Approximate values from a learned model for real and hypothetical materials:

ML-r²SCAN and r²SCAN+rVV10 predicts that (C10H6)(C8H4N2) [P-1] has a static dielectric constant κ of 4.01.

ML-r²SCANh gives Mg2O6SnZn2 [P21] a static dielectric constant κ of 9.0.

ML-r2SCAN gives NiS7H2O6·3H2O [P1] a static dielectric constant κ of 5.97.

ML-r²SCANh predicts that RaCa3Ti6Si2Sn4O24 [R3m] has a static dielectric constant κ of 41.1.

ML-r2SCAN gives AgMg8Na3S16Sc4 [P-1] a static dielectric constant κ of 19.1.

ML-HSE06 predicts that AuLaO2 [R-3m] has a static dielectric constant κ of 12.1.

ML-r²SCAN and r²SCAN+rVV10 gives Gd7Mg7Al7Cd4Se29S3 [P312] a static dielectric constant κ of 12.0.

ML-r²SCAN and r²SCAN+rVV10 gives Ba4SbAsO [I4mm] a static dielectric constant κ of 26.9.

ML-r²SCAN and r²SCAN+rVV10 predicts that Ag2CdGeS4 [I-4] has a static dielectric constant κ of 9.2.

ML-r²SCAN+U, with HSE06's ε∞ gives HfO5V2 [C2/c] a static dielectric constant κ of 19.2.

ML-r²SCAN and PBEsol+U predicts that BiGa3LiS3Te2 [Pmn21] has a static dielectric constant κ of 12.8.

ML-r²SCAN, with HSE06's ε∞ predicts that O9Sr3Ti2Zr [P21/c] has a static dielectric constant κ of 115.